Estimates, from a fitted model

Columns: ML-estimated energy gap [eV]; ML-estimated thermal conductivity [W/(m K)]; ML-estimated isotropic shear modulus [GPa]; ML-estimated average volume per atom [Å³]
Bi2Be3 is 0.22, 7.1, 28.2, 18.75
Cu2.7Ag0.3HSn2O6 is 2.1, 2.62, 36.2, 12.52
YbTe3B2 is 1.0, 3.43, 22.6, 24.3
CrNa4N2O10 is 2.9, 1.49, 13.4, 12.88
Tl6Se0.25S0.75I4 is 1.9, 0.274, 6.4, 37.0
Ni0.42Ca0.58O is 2.5, 4.41, 69, 11.98
TbBiW2O9 is 3.3, 1.43, 46.9, 13.87
Fe2Sc2Pr4S5O6 is 1.3, 2.20, 47.2, 16.44
Pb7(SnSe3)5 is 0.48, 0.58, 18.2, 27.7
AlAgSeS (Cc) is 2.9, 0.66, 19.1, 22.3
Co4SBr6 is 2.8, 1.87, 9.1, 24.8
Ge2Sb1.96Bi0.04Te5 is 0.49, 0.56, 19.1, 29.8
Tl4GeS3 is 1.3, 0.55, 10.1, 26.9
La1.22Ti0.78O2.28N0.66 is 2.5, 2.22, 83, 13.28
Yb0.05CdGa0.95AsS is 1.6, 4.57, 28.5, 23.8
AgEuNdS3 is 1.9, 1.18, 29.4, 23.6